Estimates, from a fitted model

compound | ML-estimated band gap [eV]
BiOBr0.16Cl0.84 is 3.13
Cu$_2$MnSe$_{0.06}$Ge$_{0.94}$S$_4$ is 2.22
K$_2$ZrCl$_4$Br$_2$ is 3.69
Nd$_2$SnTe$_5$ is 0.27
Lu$_{0.4}$Dy$_{0.6}$PO$_4$ is 8.17
RbTa$_3$VCl$_{11}$ is 1.30
AgYSe$_2$ is 1.86
Zn$_{0.79}$Cd$_{0.21}$Te is 2.04
CaBaTiO$_4$ is 4.54
W$_{0.9}$Mo$_{0.1}$Se$_2$ is 1.60
Ba$_2$GeTe$_5$ is 0.81
Rb$_2$VAgO$_4$ is 2.85
TbYS₃ is 2.27
RbZrTlSe3 is 1.24
Na2Sm2Ir3O10 is 0.25
Ti$_{2.88}$Ge$_{0.12}$O$_5$ is 0.57